Estimates only: a machine-learned model predicted what each named method would give, and no value below is a calculation or measurement. Some random noise has been added.

For the CoAl(110)/TiSi2(111) (C54 type) interface after the addition of 4.5 atoms/nm² of fluorine (remark: not checked against measurements), surrogate DFT (r2SCAN) gives the relaxed adhesion energy (work per area to split the interface, minimized over which surface keeps the impurity) as 2.1 J/m².
Next is CuZn(110)/Fe2P-type Pd2Si(10-11) with oxygen at 8.2 atoms per nm² between film and substrate (remark: not checked against measurements), where surrogate DFT (r2SCAN) puts the relaxed adhesion energy (work per area to split the interface, minimized over which surface keeps the impurity) at 1.36 J/m².
The predicted dopant segregation energy for an extra tantalum atom between lattice sites in the interfacial region of Pd5B2/Si(001) (remark: an idealized interface), using surrogate DFT (r2SCAN), is -2.3 eV.
Surrogate r²SCAN+rVV10 predicts the impurity-modified work of separation for Sn(100)/MnP-type PtSi(111) with sulfur at an areal density of 5.3 nm^-2 between film and substrate (remark: this method has passed no lab check, and failed one on pairs that react) to be 1.03 J/m².
Density functional theory with surrogate hybrid DFT (HSE06) puts the binding energy (positive if they attract) (between neutral defects) for a complex of a N interstitial defect and a Si substitutional on O (N(i)–Si(O)) in A-La2O3 at 4.4 eV.
The short answer is that the surrogate hybrid DFT (HSE06) neutral-interstitial binding energy for nickel at an interstitial site trapped by a vacant site bordered by two Bi in substitutional positions in α-germanium is 2.07 eV.
If surrogate DFT (r2SCAN) is used for substitutional aluminum on the Ge site placed at the In (body-centred tetragonal)-on-Ge(110) interface (remark: an idealized interface), the resulting interfacial dopant segregation energy is -0.5 eV.
The association energy for neutral pair from neutral constituents (positive means attraction) that surrogate hybrid DFT (HSE06) assigns to a Bi_Sn-Mn_i pair in rutile SnO2 is 1.2 eV.
Note that the surrogate hybrid DFT (HSE06) pair binding energy (> 0 is attractive) for neutral defects for a palladium–nitrogen defect pair (Pdᵢ–Nᵢ) in alpha-quartz SiO₂ (#154) is 4.0 eV.
Note on the Zn_i defect placed at the Re (hcp)-on-Si(001) interface (remark: an idealized interface): interface segregation energy (lowest-energy interface site minus semiconductor bulk site) with surrogate DFT (r2SCAN) is about -1.9 eV.
With exchange and correlation described by surrogate DFT (r2SCAN), the segregation energy (energy change on moving the dopant from inside the semiconductor to its most stable interface site) for a single germanium atom replacing Si at the interface that Si(110) forms with CaGe (CrB type) (remark: an idealized interface) is -0.1 eV.
Our surrogate hybrid DFT (HSE06) estimate of the association energy for neutral defects (positive if bound) for C on Si's site next to interstitial O in zinc-blende SiGe (F-43m, an ordered alloy) is about 0.24 eV.
For a system consisting of a layer of TiAl(101) on a substrate of HfO2(210) (polar orthorhombic hafnia type) with oxygen at a dose of 9.6e14 cm^-2 sandwiched between them (remark: not checked against measurements), the surrogate DFT (r2SCAN) work of separation is about 0.8 J/m².
In surrogate DFT (r2SCAN), the segregation energy (best interface site versus semiconductor bulk, negative values favour pile-up) associated with interstitial hafnium placed at the Nb3Pt (relaxed from COD 1538015)-on-Si(110) interface (remark: an idealized interface) is -2.2 eV.
The complex binding energy (neutral defects, positive if bound) for Pt on Ti's site next to interstitial Cl in rutile TiO2 (P42/mnm), according to surrogate hybrid DFT (HSE06), is 0.7 eV.
For a system consisting of an interstitial chromium atom added to a vacant site bordered by four Zn in substitutional positions in diamond-cubic germanium (remark: all defects neutral), the surrogate hybrid DFT (HSE06) incremental interstitial binding energy is about 2.0 eV.
